Estimates from a network trained on simulations for known or invented materials.

Calculations on a (101̄)-oriented BaCeCl₅ surface in C2/c, no. 15 with ML-r²SCAN+U+rVV10 yield a valence band maximum below the vacuum level of 6.04 eV.
With ML-r²SCAN+rVV10 and HSE06, we obtain for CsNa2TlHfO4 in Ima2 a static relative permittivity of 9.6.
Calculations on a-Nb₀.₈₈Si₀.₁₂O₂.₄₄ with ML-r²SCAN+rVV10 (remark: a learned potential made the glass) yield a formation energy per atom of -2.85 eV/atom.
Calculations on Fe₇Y(PO₄)₈ in P1, no. 1 with ML-r²SCAN+U yield a bulk elastic modulus of 13.9 GPa.
Calculations on a-Ge₀.₅Zr₀.₃₉Si₀.₁₁O₂ with ML-r²SCAN with HSE06's shift (remark: a learned potential made the glass; this method failed a lab check) yield an estimated optical band gap E_g from the Tauc plot of 5.28 eV.
Calculations on magnesium vacancy migration in MgCo₂O₄ in Fd3̄m, no. 227 (ion charge: 2, path: the easiest) with ML-r²SCAN on a learned potential's paths yield a migration barrier E_m of 0.87 eV.
With ML-r²SCAN with HSE06 band edges, we obtain for a HfRh contact on β-Ga₂O₃(2̄01) (remark: this method failed a lab check) a Φ_Bn of -0.19 eV.
Calculations on an AlInN₂(010) [wurtzite (10-10)]/Ba₃SiO₅(112) heterostructure with ML-r²SCAN+rVV10 with HSE06 band edges yield a valence band offset (AlInN₂ relative to Ba₃SiO₅) of -0.26 eV.
Calculations on a CdTe(110)/GaS(0001) heterostructure, lattice match 2 with ML-r²SCAN+rVV10 with HSE06 band edges yield a valence band offset (CdTe relative to GaS) of 0.65 eV.
Calculations on NaCuHfSeS₂ in Cmcm, no. 63 with ML-r²SCAN yield a formation enthalpy of -1.33 eV/atom.
With ML-r²SCAN, we obtain for Sr₂YRh₄Fe₃ in P4̄m2, no. 115 an estimated band gap of 0.00 eV.
With ML-r²SCAN, we obtain for a-InBLaOxNy (In:B:La = 65:30:5, O:N = 81:19) (remark: a learned potential made the glass) a zero-frequency dielectric constant of 15.7.
With ML-r²SCAN+rVV10 with HSE06 band edges, we obtain for KHgF₃(110) covered by NdMg₂(100) (remark: this method failed a lab check; 4f levels left out) a Φ_Bn of -0.11 eV.
With ML-r²SCAN, we obtain for amorphous SiO2/HfO2 with an oxide layer of 75% In and 25% Ga (remark: a learned potential made the glass; this method failed a lab check; the HfO2 is largely crystalline) a gate threshold voltage shift of -0.109 V.
With ML-r²SCAN, we obtain for the (061) surface of KY(BH4)4 in Cmcm a γ_surf of 0.07 J m⁻².
Calculations on Nb₃Zn₂Si₂N₉ in C2/c, no. 15 with ML-HSE yield an estimated band gap of 2.03 eV.
Calculations on Cu₃TaTe₄ in I4̄2m, no. 121 with ML-r²SCAN yield a modulus of elasticity in shear of 23.2 GPa.
With ML-r²SCAN with HSE06 band edges, we obtain for a cadmium vacancy in Rb₃Mg₂CdN₃F₁₈ in P3̄m1, no. 164 (in the growth that favours it most) (remark: further charges may be stable) a formation energy with the Fermi level at midgap of 1.64 eV.
Calculations on Ba₆HfZr₂Te₁₂ in C2, no. 5 with ML-r²SCAN+rVV10 yield a hole effective mass of 0.67 m_e.
Calculations on Na(110) in contact with AlF₃(011̄2) (rhombohedral trifluoride type) with ML-r²SCAN+rVV10 (remark: this method failed a lab check) yield a work of separation (WoS) of 0.65 J m⁻².
Calculations on amorphous B42Si36Zr22 oxynitride with 20% N with ML-r²SCAN+rVV10 (remark: a learned potential made the glass) yield a Young's modulus E of 78 GPa.
With ML-r²SCAN and r²SCAN+rVV10, we obtain for CdAlSbTe in R3m, no. 160 a static relative permittivity of 11.3.
Calculations on a-Ge₀.₃₉As₀.₁₅Se₀.₄₆ with ML-r²SCAN+rVV10 (remark: a learned potential made the glass) yield a formation energy per atom of -0.09 eV/atom.
With ML-r²SCAN+rVV10, we obtain for Co as a dilute alloying solute in Sb in R3̄m, no. 166 an enthalpy of solution from the pure element of 1.56 eV.
With ML-r²SCAN+D4, we obtain for the (001) surface of YSn2Te3Se2 in P2/c a γ_surf of 0.15 J m⁻².
Calculations on InSiS in R3̄m, no. 166 with ML-GW (G₀W₀@r²SCAN) yield an estimated band gap of 1.72 eV.
With ML-r²SCAN, we obtain for Sc₅Fe₂AgSn₆ in P6₃/mmc, no. 194 a modulus of elasticity in shear of 45.6 GPa.
With ML-r²SCAN, we obtain for Zr₃La in contact with amorphous HfO₂ (remark: a learned potential made the glass) an unrelaxed W_sep of 3.07 J m⁻².
Calculations on a PdTe₂ contact on BAs(110) with ML-r²SCAN with HSE06 band edges (remark: this method failed a lab check) yield a Φ_Bn of 1.40 eV.
With ML-r²SCAN+rVV10, we obtain for monolayer MoSe2 on PdTe2 an unrelaxed work of adhesion of 0.29 J m⁻².
With ML-r²SCAN+rVV10 with HSE06 band edges, we obtain for Fe(110) on YAlO3(100) (orthorhombic perovskite structure) a Φ_Bn of 3.04 eV.
With ML-HSE, we obtain for Pt2WO6 in C2/m an optical permittivity ε_opt of 8.4.